Approximate values from a learned model for real and hypothetical materials (not first-principles results)

| Crystal | Symmetry | Theory | Cohesive energy [eV/atom] |
|---|---|---|---|
| YGaTe | #10 | ML-r2SCAN | 4.1 |
| C20H26CoF8P4O10 | #2 | ML-r2SCAN+rVV10 | 4.7 |
| Li3HfAl5SnTe4Se9 | #2 | ML-r2SCAN+rVV10 | 3.9 |
| In7P7H3Cl3 | #31 | ML-r2SCAN+rVV10 | 3.2 |
| Er12Ti4Ga2Ni4Pd | Immm | ML-r2SCAN | 4.7 |
| Mg4Zr3VN8 | #166 | ML-r2SCAN | 5.6 |
| TaAlBiSbPdRh | #111 | ML-r2SCAN+rVV10 | 5.0 |
| germanium diphosphide | #166 | ML-r2SCAN | 3.4 |
| Sr3Si4 | #176 | ML-r2SCAN | 3.9 |
| Ru2Co | #136 | ML-r2SCAN | 5.6 |
| La4VCa2C7 | #71 | ML-r2SCAN | 5.8 |
| ZrPb2O4 | #6 | ML-r2SCAN+rVV10 | 5.6 |
| Pd5IrSb2 | #140 | ML-r2SCAN | 4.4 |
| Sc2ZrSn3 | #186 | ML-r2SCAN | 4.5 |
| Ga2RhSe | #123 | ML-r2SCAN | 3.8 |
| CsLiMnBr6 | #149 | ML-r2SCAN+rVV10 | 2.8 |
| Al5Zn3Pd | #189 | ML-r2SCAN | 3.0 |
| Fe19Co2SiGe2 | #83 | ML-r2SCAN | 4.7 |
| Cs3NaTi2O6 | #1 | ML-r2SCAN | 5.1 |
| C5H3CuIN3S | #14 | ML-r2SCAN+rVV10 | 4.8 |
| Cs2GeSe2 | P21/m | ML-r2SCAN+rVV10 | 3.2 |
| BeSi4S9 | P42/mnm | ML-r2SCAN | 4.3 |
| Co47PtAg16 | Fmm2 | ML-r2SCAN | 4.1 |
| CdIrF6 | #5 | ML-r2SCAN+rVV10 | 3.8 |
| Sc2Pt4BiAl | #164 | ML-r2SCAN | 5.6 |
| Ca3LaMgInSb4P2 | #2 | ML-r2SCAN | 3.6 |
| TlLuP2Se6 | P21 | ML-r2SCAN | 3.5 |
| Ba3Zn3FeCo2P3 | #129 | ML-r2SCAN+rVV10 | 3.6 |
| RbHIF | #46 | ML-r2SCAN | 3.0 |
| ScGeS3 | #162 | ML-r2SCAN+rVV10 | 4.8 |
| LiFe3Ni3SiAs3 | #38 | ML-r2SCAN | 4.2 |
| Tl2Cu2SnSe4 | #72 | ML-r2SCAN+rVV10 | 3.4 |